Rough figures, taken from calculations and perturbed at random

Calculations on a Ti–vacancy defect pair (Ti_Si–V_C) in 4H-silicon carbide with approximate HSE06 yield an Eb (energy cost of separating the pair) for Ti_Si⁰ + V_C⁻¹ → (Ti_Si–V_C)⁻¹ of 2.49 eV.
Calculations on a Ba–Cu defect pair (Ba_Hf–Cuᵢ) in monoclinic hafnia with approximate HSE06 yield an Eb (energy cost of separating the pair) for Ba_Hf⁻² + Cuᵢ⁺¹ → (Ba_Hf–Cuᵢ)⁻¹ of 0.64 eV.
With approximate HSE06, we obtain for a Ge–Hf defect pair (Ge_Al–Hf_Al) in alpha-aluminum oxide (R3̄c) a transition level ε(-1/-2) measured down from the CBM of 1.04 eV.